Estimates, from a fitted model

For each compound: ML-estimated volume per atom [Å³]; ML-estimated melting point T_m [kelvin]
BrO$_{4}$SmTm$_{2}$ | 16.61, 2226
CoGd$_{2}$O$_{7}$S | 12.30, 1540
AgH6C3FN4 (Pnma) | 10.40, 406
MgMnO$_{4}$Tl$_{2}$ | 15.22, 1299
F$_{21}$HfRb$_{8}$Sm$_{3}$ | 19.20, 1180
K$_{0.32}$Cs$_{1.68}$MnSe$_{2}$ | 35.3, 1122
BiO$_{3}$Pr | 16.04, 1662
cubic Ge$_{3}$Ta (Pm$\bar{3}$m, cubic) | 16.73, 1473